Machine-learning estimates, not calculations

Chlorine diffusing interstitially in bixbyite yttrium sesquioxide (charge state +1) was studied in estimated r²SCAN, where its migration barrier equals 1.66 eV. Within ML-estimated HSE, silicon-vacancy-assisted migration of silicon-site manganese in 4H-carborundum (charge state +2) is found to have a migration barrier of 5.54 eV. Within ML-estimated r²SCAN, sulfur diffusing interstitially in fluorite-type calcium difluoride (charge state 0) is found to have a migration barrier of 0.64 eV. As migration by the interstitial mechanism in In2O3 (space group Ia-3) (bixbyite, charge -1) was studied in estimated r²SCAN, where its migration barrier equals 1.4 eV. Oxygen-vacancy-assisted migration of oxygen-site sulfur in tetragonal zirconium(IV) oxide (charge state 0) was studied in ML-r²SCAN, where its migration barrier equals 2.75 eV. Within ML-HSE, oxygen-vacancy-assisted migration of oxygen-site sulfur in garnet Y3Al5O12 (charge state +2) is found to have a migration barrier of 1.7 eV. Within ML-predicted r²SCAN, Re migration by the vacancy mechanism in Ge (space group Fd-3m) (diamond-cubic, on Ge's site, paired with a vacancy of Ge, charge +2) is found to have a migration barrier of 1.59 eV. La migration by the vacancy mechanism in ZnTe (space group F-43m) (zinc-blende, on Zn's site, paired with a vacancy of Zn, charge -1) was studied in ML-predicted r²SCAN, where its migration barrier equals 1.65 eV. Within surrogate r²SCAN, Zr migration by the interstitial mechanism in LaAlO3 (space group R-3c) (rhombohedral, charge +2) is found to have a migration barrier of 1.84 eV. Oxygen-vacancy-assisted migration of oxygen-site selenium in β-gallium sesquioxide (charge state 0) was studied in ML-predicted r²SCAN, where its migration barrier equals 3.62 eV. Bromine diffusing interstitially in zinc blende aluminium arsenide (charge state +1) was studied in ML-r²SCAN, where its migration barrier equals 1.31 eV. Within estimated HSE, manganese diffusing interstitially in rhombohedral yttrium oxide fluoride (charge state +2) is found to have a migration barrier of 2.03 eV. Within ML-estimated HSE, As migration by the vacancy mechanism in MgO (space group Fm-3m) (rock-salt, on O's site, paired with a vacancy of O, charge +1) is found to have a migration barrier of 3.16 eV. Bismuth diffusing interstitially in zinc blende gallium monophosphide (charge state +1) was studied in ML-predicted r²SCAN, where its migration barrier equals 1.09 eV. Within ML-estimated r²SCAN, Sc migration by the vacancy mechanism in GaSb (space group F-43m) (zinc-blende, on Ga's site, paired with a vacancy of Ga, charge -1) is found to have a migration barrier of 1.74 eV. Within ML-r²SCAN, germanium diffusing interstitially in zinc blende boron nitride (charge state 0) is found to have a migration barrier of 1.88 eV.